Sr₂Mg₄Te₆PtSe₂ (P-1, No. 2) (300 K) was studied in ML-r²SCAN+rVV10, where its lattice thermal conductivity without isotope scattering equals 0.87 W/m-K. Within ML-RPBE, the Au₃Pt₂Pd₆(-112) surface (P-1, No. 2) is found to have a DFT-RPBE adsorption energy E_ads of H of -0.45 eV. Within ML-r2SCAN meta-GGA, InIr₄Sc₅ (P4/mmm, No. 123) is found to have a G-modulus of 67 GPa. Within ML-r2SCAN meta-GGA, Gd₂O₆Se (C2/c, No. 15) (remark: without LO-TO splitting) is found to have a highest phonon wavenumber at q = 0 (without LO–TO splitting) of 886 cm⁻¹. the PbTiO₃/KTa₀.₅Nb₀.₅O₃ heterojunction on a (001) KNbO₃ substrate was studied in an ML model of a dielectric-dependent hybrid + SOC (remark: this method failed a lab check), where its hole barrier from PbTiO₃ into KTa₀.₅Nb₀.₅O₃ equals 1.08 eV. a crystalline SbRu electrode on a-HfO₂, interfacial oxygen 7 nm⁻² was studied in ML-r2SCAN meta-GGA (remark: a learned potential made the glass), where its work per unit area to separate the interface without relaxation equals 2.00 J/m^2. a crystalline MoZnN₂ electrode on a-ZrO₂, interfacial oxygen 4.5 nm⁻² was studied in ML-r2SCAN meta-GGA (remark: a learned potential made the glass; this method failed a lab check), where its EWF equals 4.83 eV. Cs4Hf3S14 (P-1) was studied in ML-HSE06 hybrid DFT, where its estimated E_gap equals 2.80 eV. Within ML-r2SCAN meta-GGA, magnesium silicon diphosphide (Pna2₁, No. 33) (temperature: 300) is found to have a lattice contribution to the thermal conductivity at room temperature (directional average, single isotope per element, r2SCAN + BTE) of 22.9 W/m-K. Within ML-r²SCAN+U, VAg₂F₆ (P2₁/c, No. 14) (300 K) is found to have a lattice thermal conductivity without isotope scattering of 0.59 W/m-K. ordered TiAl₀.₂₅In₀.₇₅O₃ (Pnma, No. 62) was studied in ML-r²SCAN+U, where its effective mass of holes equals 5.7 m₀. Zn₃Ba₄ (R-3m, No. 166) was studied in ML-r2SCAN meta-GGA, where its free-carrier plasma frequency equals 2.84 eV. Within ML-r²SCAN+rVV10, Mn₃TcPo₄ (Pban, No. 50) is found to have an effective mass of holes of 0.86 m₀. Within ML-r2SCAN meta-GGA, the InScO₃(10-10) surface (P6₃cm, No. 185) (from the bulk band edges) is found to have a valence band maximum below the vacuum level of 5.94 eV. R-3m Bi₂Se₃(0001) on P2₁/c MoO₂(010) was studied in ML-r²SCAN+rVV10 (remark: this method failed a lab check), where its work of interfacial separation equals 0.22 J/m^2. a largely disordered AlIr electrode on a-Al₂O₃ was studied in ML-r2SCAN meta-GGA (remark: a learned potential made the glass), where its work per unit area to separate the interface without relaxation equals 2.71 J/m^2. Within ML-r²SCAN+U, Co₉Cu₃O₁₆ (Cm, No. 8) (300 K) is found to have a lattice thermal conductivity without isotope scattering of 19.1 W/m-K. Mg on Cu's site in Cu2CdSiSeS3 (Cm) was studied in ML-HSE06 hybrid DFT (remark: further charges may be stable), where its (1+/0) defect level above the top of the valence band equals 2.06 eV. RhMnGe₄ (I4/mcm, No. 140) was studied in ML-r2SCAN meta-GGA, where its G-modulus equals 54 GPa. the In₀.₅Ga₀.₅As₀.₉₃₇₅P₀.₀₆₂₅/AlAsSb (62.5% Sb) heterojunction on a (001) GaAs substrate was studied in ML-HSE06 + SOC (remark: this method failed a lab check), where its electron barrier from In₀.₅Ga₀.₅As₀.₉₃₇₅P₀.₀₆₂₅ into AlAs₀.₃₇₅Sb₀.₆₂₅ equals 0.36 eV. Within ML-r²SCAN with HSE06 band edges, substitutional chromium on the gallium site (Cr_Ga) in ordered Ga₀.₂Al₀.₈P (Imm2, No. 44) (remark: further charges may be stable) is found to have a (1+/0) defect level above the top of the valence band of 0.73 eV. Within ML-r2SCAN meta-GGA, the Ga₄Mg₃Y₂(001) surface (Cmce, No. 64) is found to have a surface energy per unit area of 1.05 J/m^2. Within ML-r2SCAN meta-GGA, Sc6UO12 (R-3) is found to have a high-frequency dielectric constant ε_∞ of 4.63. Within ML-r²SCANh, In₆Tl₈Ti₂Y₁₂O₃₅ (P-3, No. 147) is found to have a high-frequency dielectric constant ε_∞ of 4.35.